Approximate values from a learned model for known or invented materials (not calculations).

With ML-r2SCAN, we obtain for Th2SbN2 (I4/mmm) an optical reflectivity R at 450 nm of 27 %.